Estimates for ideal, clean interfaces

orthorhombic V6Si5(011)/tetragonal ZnF2(110) stack by ML-estimated r2SCAN+rVV10 (remark: this method failed a lab check: work of separation) → work of separation 1.31 J/m²
tetragonal HgCdTe2(100) [zincblende (110)]/cubic TiCoSb(110) stack by ML-estimated r2SCAN+rVV10 → work of separation 1.41 J/m²